Machine-learned estimates follow: all values approximate what the named method would give, and none is a calculation or measurement. Some random noise has been added.

Note on a substitutional P atom at the interface that SiGe(001) forms with Pt3Si (remark: an idealized interface): interface segregation energy (lowest-energy interface site minus semiconductor bulk site) with ML-estimated r2SCAN is about -1.00 eV.
System: the B_Si substitutional defect at the plane of contact between Eu and Si(001) (remark: an idealized interface); functional: ML-estimated r2SCAN; dopant segregation energy: -1.04 eV.
This section concerns N on a host lattice site at the interface of SiGe(001) with an overlayer of ErSi (remark: an idealized interface), whose best-site segregation energy (interface minus semiconductor interior) in ML-estimated r2SCAN is about -4.38 eV.
Method: ML-estimated r2SCAN; property: best-site segregation energy; structure: the TaAl3/Ge(110) heterointerface hosting interstitial Ni (remark: an idealized interface); value: -1.4 eV.
Based on ML-estimated r2SCAN, the segregation energy for the B_Si substitutional defect sitting between the Ca (fcc) film and the SiGe(001) surface (remark: an idealized interface) is estimated at about -0.5 eV.
The ML-estimated r2SCAN data give the segregation energy (final minus initial energy as the dopant leaves the semiconductor interior for the best interface site) for a single P atom replacing Ge at the interface between TiSi (FeB type) and Ge(110) (remark: an idealized interface) as -2.1 eV.
As for an interstitial Mo atom at the junction of amorphous Ta0.7La0.3O2.2 and Si(001) (remark: an idealized interface; a learned potential made the glass), the dopant segregation energy with ML-estimated r2SCAN comes out at 0.7 eV.
If you need the segregation energy (negative when the best interface site is more stable than a site inside the semiconductor) for one Au atom in an interstitial position at the buried interface of VSi2-covered Ge(001) (remark: an idealized interface), ML-estimated r2SCAN gives about -2.8 eV.
We report the ML-estimated r2SCAN segregation energy (best interface site versus semiconductor bulk, negative values favour pile-up) for an extra W atom between lattice sites in the interfacial region of ZrVSi/Si(001) (remark: an idealized interface) as -2.2 eV.
Q: What is the ML-estimated r2SCAN bulk-to-interface segregation energy for Te on the Si sublattice at the plane of contact between PdTe and Si(111) (remark: an idealized interface)? A: -1.6 eV.
